## Pt₃Te₂ (R32, #155)
ML-r2SCAN results
plasma frequency along the direction where it is highest: 3.9 eV

## MnMgSb₂ (P4/nmm, #129)
ML-r2SCAN results
plasma frequency along the direction where it is highest: 5.0 eV

## PtSrIn₃ (Pmn2₁, #31)
ML-r2SCAN+rVV10 results
plasma frequency along the direction where it is highest: 4.2 eV

## YCr2Al2Zn2 (R-3m)
ML-r2SCAN results
plasma frequency along the direction where it is highest: 3.0 eV